# Machine-learning estimates (not calculations)

With ML-DFT (r2SCAN), we obtain for CdCr$_{2}$HfS$_{6}$ (space group R3) a log moment slope with log volume of 0.42.
Calculations on ZrCo$_{2}$Pt (space group P4/mmm) with ML-DFT (r2SCAN) yield a log moment slope with log volume of 1.36.
Calculations on Cu$_{3}$CdMnSbO$_{6}$ (space group C2) with ML-r2SCAN+U yield a log moment slope with log volume of 0.06.
Calculations on InMnRu (space group Imma) with ML-DFT (r2SCAN) yield a log moment slope with log volume of 0.68.
With ML-r2SCAN+rVV10, we obtain for CsEuTaIn3S4 (space group R-3m) a log moment slope with log volume of 0.00.
Calculations on Ta$_{6}$Cr$_{9}$Pt$_{3}$N$_{2}$O$_{3}$ (space group P4/mmm) with ML-DFT (r2SCAN) yield a log moment slope with log volume of 2.14.
Calculations on LaCu$_{2}$O$_{4}$ (space group C2/c) with ML-DFT (r2SCAN) yield a log moment slope with log volume of 0.21.
Calculations on V6Zn2Se7S7 (space group C2/c) with ML-r2SCAN+U yield a log moment slope with log volume of 0.47.
Calculations on YCoB (space group P4/nmm) with ML-DFT (r2SCAN) yield a log moment slope with log volume of 0.38.
With ML-DFT (r2SCAN), we obtain for InFe$_{3}$BO$_{7}$ (space group P2/m) a log moment slope with log volume of 0.13.
Calculations on Sr$_{2}$MnSi$_{3}$As$_{4}$ (space group P$\bar{4}$m2) with ML-DFT (r2SCAN) yield a log moment slope with log volume of 0.35.
With ML-DFT (r2SCAN), we obtain for LaYMn$_{2}$Ge$_{4}$ (space group Amm2) a log moment slope with log volume of 0.81.
Calculations on CoMnS$_{2}$ (space group P$\bar{4}$m2) with ML-r2SCAN+rVV10 yield a log moment slope with log volume of 0.35.
With ML-r2SCAN+U, we obtain for TlMn(BO3)2 (space group P-1) a log moment slope with log volume of 0.22.
With ML-DFT (r2SCAN), we obtain for LaNi$_{4}$Cd (space group F$\bar{4}$3m) a log moment slope with log volume of 3.49.
With ML-DFT (r2SCAN), we obtain for Fe$_{4}$PtZn$_{5}$ (space group P4/mmm) a log moment slope with log volume of 0.61.
With ML-DFT (r2SCAN), we obtain for Sc$_{5}$Ga$_{2}$Co$_{2}$Ge$_{4}$ (space group Pnma) a log moment slope with log volume of 3.86.
Calculations on Ba$_{3}$Sr$_{2}$Al$_{6}$NiO$_{18}$ (space group P4/mmm) with ML-r2SCAN+U yield a log moment slope with log volume of 0.71.
Calculations on Co$_{3}$In$_{2}$ (space group Pnma) with ML-DFT (r2SCAN) yield a log moment slope with log volume of 0.73.
With ML-DFT (r2SCAN), we obtain for Y$_{8}$Mo$_{4}$Ir$_{4}$PdRu$_{3}$ (space group P2/m) a log moment slope with log volume of 5.32.
Calculations on Fe$_{3}$In$_{2}$ (space group Pnma) with ML-DFT (r2SCAN) yield a log moment slope with log volume of 0.62.
With ML-DFT (r2SCAN), we obtain for Y$_{2}$CoPtGa (space group Pmmm) a log moment slope with log volume of 1.45.
With ML-r2SCAN+rVV10, we obtain for Mn$_{6}$H$_{8}$Cl$_{2}$VN$_{4}$ (space group P$\bar{1}$) a log moment slope with log volume of 0.22.
With ML-r2SCAN+U, we obtain for V$_{7}$Fe$_{8}$MoAs$_{7}$O$_{45}$ (space group P$\bar{3}$1c) a log moment slope with log volume of 0.14.